README: all listed values are machine-learned estimates of what the stated method would give and should not be cited as calculations or measurements. Some random noise has been added.

Question: For N on P's site next to Si on P's site in zinc-blende GaP (F-43m), what is the Eb (positive means attraction) for neutral pair from neutral constituents in ML-HSE06? Answer: 0.2 eV.
For the complex binding energy (sum of the two neutral formation energies minus that of the neutral pair) for 1L MoSe2 containing the palladium adatom and a single fluorine atom replacing Se as nearest neighbours, the ML-HSE06 value is 0.8 eV.
Modelling Bi on Ce's site next to interstitial O in ceria (CeO2) (Fm-3m) with ML-HSE06, one finds that the association energy for neutral pair from neutral constituents (positive = bound) is about 1.6 eV.
With exchange and correlation described by ML-HSE06, the binding energy (positive if they attract) (between neutral defects) for Cl on Se's site next to interstitial vanadium in 2H-WSe2 (P63/mmc) is about 0.4 eV.
The short answer is that the ML-HSE06 pair binding energy for neutral defects (> 0 is attractive) for a pair made of a N atom occupying an As lattice site and a P atom occupying a B lattice site (N_As–P_B) in cubic BAs (F4̄3m, No. 216) is about 2.41 eV.
For the (N$_\text{O}$ + Ni$_\text{Al}$) complex in θ-Al$_2$O$_3$ (C2/m, No. 12), the binding energy E$_b$ (energy cost of separating the pair) for neutral defects expected from ML-HSE06 is 1.5 eV.
The table lists the ML-HSE06 E$_{bind}$ for neutral pair from neutral constituents (energy released on pairing) for a H interstitial defect adjacent to a Br-for-O substitution in ordered Hf$_{0.5}$Zr$_{0.5}$O$_{2}$ (Pc, No. 7, atomically ordered alloy) as 0.4 eV.
With ML-HSE06, the complex binding energy (neutral pair from neutral constituents, > 0 is attractive) for a vacancy of B next to interstitial Zn in cubic BAs (F-43m) is about 5.1 eV.
[ML-HSE06] The binding energy (positive if they attract) (between neutral defects) for a bismuth–silver defect pair (Bi_Se–Ag_W) in 2H-tungsten diselenide is 0.6 eV.
Applied to the nearest-neighbour configuration of chlorine on the S sublattice and an extra ruthenium atom on the monolayer in 1L MoS2, ML-HSE06 gives the pairing energy (isolated neutral defects minus neutral pair, positive if bound) as 1.4 eV.
The ML-HSE06 functional places the E$_{bind}$ for neutral pair from neutral constituents (positive means attraction) for the S-Zr pair (S$_{i}$–Zr$_{Ge}$) in tetragonal GeO$_2$ at about 0.89 eV.
With exchange and correlation described by ML-HSE06, the binding energy (neutral defects, positive = bound) for the antimony-cobalt pair (Sb_O–Coᵢ) in tetragonal SrTiO₃ is about 2.11 eV.
Method: ML-HSE06; property: E_bind for neutral pair from neutral constituents (positive = bound); structure: the complex formed by W-site La and Se-site Si in 2H-WSe2 (P63/mmc, no. 194); value: 0.8 eV.
Using ML-HSE06, we find that the complex binding energy for neutral defects (> 0 is attractive) for the complex formed by O-site As and O-site Bi (As_O–Bi_O) in cubic yttria (Ia3̄) is 0.8 eV.
ML-HSE06 predicts the pairing energy (positive if bound) for neutral defects for Re on Si's site next to interstitial Mn in 4H-SiC (P63mc) to be about 2.7 eV.
We consider La on Sn's site next to interstitial W in alpha-SnO (P4/nmm), for which the ML-HSE06 binding energy (positive if they attract) (between neutral defects) is -0.3 eV.
With the ML-HSE06 functional, the binding energy (positive if they attract) (between neutral defects) for the gold–tantalum complex (AuSi–TaHf) in zircon-type HfO4Si works out to 4.9 eV.
